Machine-learning estimates for materials that may not exist (not calculations).

ML-r²SCAN predicts that Ca2RhOs3Ga4 (space group P-4m2) has an elastic stiffness C44 of 36.3 GPa. ML-r²SCAN+rVV10 shifted to the HSE06 gap gives rhombohedral C12H30IRbN6O6 (space group No. 148) a long-wavelength birefringence of 0.0104. ML-r²SCAN predicts that tetragonal CrMn2Co (space group No. 123) has a width of the hyperbolic region of 0.000 eV. ML-r²SCAN predicts that hexagonal Mg4Rh2GeSi (space group No. 187) has an elastic stiffness C11 of 224 GPa.